Values estimated by a neural network for real and hypothetical materials (not first-principles results).

Calculations on Bi$_2$HfSn in I$\bar{4}$2d with ML-r²SCAN yield a K$_0$ of 45.9 GPa. With ML-r²SCAN, we obtain for F$_4$MoO$_3$Sr$_2$ in Cc a K$_0$ of 69 GPa.